Estimated by a model fitted to DFT

ML-r2SCAN+rVV10 gives Tl2PtCl6(110) [Fm-3m] on ZnF2(110) [P42/mnm] an ideal work of separation (W_sep) of 0.3 J m⁻².
ML-r2SCAN+rVV10 predicts that TiGa3(112) [I4/mmm] on YAlO3(001) [Pnma] (remark: this method failed a lab check: work of separation) has an ideal work of separation (W_sep) of 1.3 J m⁻².
ML-r2SCAN+rVV10 predicts that TmTl(100) [Pm-3m] on CuBSe2(101) [I-42d] (remark: this method failed a lab check: work of separation) has an ideal work of separation (W_sep) of 2.6 J m⁻².
ML-r2SCAN+rVV10 gives TaP(001) [I41md] on LiPb(10-11) [R-3m] an ideal work of separation (W_sep) of 2.6 J m⁻².
ML-r2SCAN+rVV10 predicts that Fdd2 Y3Ge5(010) on Fm-3m Co2MnSn(111) has an ideal work of separation (W_sep) of 3.2 J m⁻².
ML-r2SCAN+rVV10 gives TaRu(110) [P4/mmm] on Pt(100) [Fm-3m] an ideal work of separation (W_sep) of 6.4 J m⁻².
ML-r2SCAN+rVV10 gives HoHg(111) [Pm-3m] on LuRh2(111) [Fd-3m] an ideal work of separation (W_sep) of 3.9 J m⁻².
ML-r2SCAN+rVV10 predicts that Ta2GaC(0001) [P63/mmc] on Hf5Ge3(10-10) [P63/mcm] has an ideal work of separation (W_sep) of 4.5 J m⁻².
ML-r2SCAN+rVV10 gives GaN(11-20) [P63mc] on RbLaO2(10-14) [R-3m] an ideal work of separation (W_sep) of 1.5 J m⁻².
ML-r2SCAN+rVV10 predicts that Pnma Ca3AsN(110) on P-3m1 Nd2O2Se(0001) has an ideal work of separation (W_sep) of 0.9 J m⁻².
ML-r2SCAN+rVV10 gives V(110) [Im-3m] on Sr3As4(010) [Fdd2] (remark: this method failed a lab check: work of separation) an ideal work of separation (W_sep) of 2.8 J m⁻².
ML-r2SCAN+rVV10 predicts that I41/amd Zr9S2(001) on Fm-3m ZrC(100) has an ideal work of separation (W_sep) of 2.7 J m⁻².